formula  functional  remark  result
amorphous SiO2/HfO2 stack with an oxide layer whose cations are 75% strontium and 25% lithium  ML-r²SCAN  a learned potential made the glass; this method failed a lab check; the HfO2 is largely crystalline  threshold shift -1.135 V
Si1−xGex (x = 0.78125)/Si1−xGex (x = 0.84375) interface grown on Si0.75Ge0.25(001)  ML-HSE06 + spin-orbit coupling  this method failed a lab check  hole barrier from the first layer into the second -0.07 eV